Estimated by a model fitted to DFT

| compound | method | remark | ideal work of separation [J m-2] |
|---|---|---|---|
| Ru7B3(0001) on a tetragonal ZrO2(101) substrate | ML-estimated r2SCAN+rVV10 | this method failed a lab check: work of separation | 2.19 |
| TiSi2(111) [Fddd] on a Hf2S(0001) substrate | ML-estimated r2SCAN+rVV10 | - | 3.75 |
| YMg(110) on a ScPtSb(110) substrate | ML-estimated r2SCAN+rVV10 | this method failed a lab check: work of separation | 2.17 |
| PtAl(100) on a Nb2Se(001) substrate | ML-estimated r2SCAN+rVV10 | - | 1.57 |
| CoPt(001) on a cubic CdSe(100) substrate | ML-estimated r2SCAN+rVV10 | this method failed a lab check: work of separation | 2.24 |
| MoSi2(001) on a W2C(010) substrate | ML-estimated r2SCAN+rVV10 | - | 4.49 |
| TiB(001) on a BaSnO3(110) substrate | ML-estimated r2SCAN+rVV10 | this method failed a lab check: work of separation | 3.67 |
| P63/mmc NiSb(10-11) on C2/m Ni3Sn4(001) | ML-estimated r2SCAN+rVV10 | - | 2.92 |
| interface between Na(110) and MgB2(10−11) (aluminium diboride structure) | ML-estimated r2SCAN+rVV10 | this method has passed no lab check, and failed one on pairs that react | 1.07 |
| F-43m BeSe(110) on Pnnm RuSb2(110) | ML-estimated r2SCAN+rVV10 | - | 0.5 |
| interface between Na(110) and Ta-terminated TaN(0001) (tungsten carbide structure) | ML-estimated r2SCAN+rVV10 | this method has passed no lab check, and failed one on pairs that react | 1.84 |
| Fe(110) on a Ba2ZrO4(001) substrate | ML-estimated r2SCAN+rVV10 | this method failed a lab check: work of separation | 0.57 |
| TaC(100) on a Tl(10-10) substrate | ML-estimated r2SCAN+rVV10 | - | 1.02 |
| interface between TiN(001) and N-terminated Ti3AlN(111) (antiperovskite structure) | ML-estimated r2SCAN+rVV10 | this method has passed no lab check, and failed one on pairs that react | 2.14 |
| Pm(0001) on a Sb2Te2Se(0001) substrate | ML-estimated r2SCAN+rVV10 | this method failed a lab check: work of separation | 1.8 |
| MoB(001) on a Mg(0001) substrate | ML-estimated r2SCAN+rVV10 | - | 2.52 |
| R-3c Ni3C(10-14) on P212121 Ag2GeO3(001) | ML-estimated r2SCAN+rVV10 | this method failed a lab check: work of separation | 2.98 |
| Pbam Y4C5(010) on P63/mmc Sr(10-10) | ML-estimated r2SCAN+rVV10 | - | 1.73 |
| P-3m1 ZrSe2(0001) on P-3m1 CaMg2As2(10-11) | ML-estimated r2SCAN+rVV10 | - | 0.46 |
| Co2MnGe(110) on a PtIn2(111) substrate | ML-estimated r2SCAN+rVV10 | - | 2.16 |
| F-43m LuNiSb(110) on Fm-3m Cs2GeF6(110) | ML-estimated r2SCAN+rVV10 | - | 0.56 |
| CoPt(100) on a Sb2Te(0001) substrate | ML-estimated r2SCAN+rVV10 | - | 2.26 |
| interface between Rh(111) and LiTaO3(11−20) (lithium niobate structure) | ML-estimated r2SCAN+rVV10 | this method failed a lab check: a work of adhesion's change between two substrates | 1.34 |
| interface between TiN(001) and CaTiO3(100) (orthorhombic perovskite structure) | ML-estimated r2SCAN+rVV10 | this method failed a lab check: a work of adhesion's change between two substrates | 1.35 |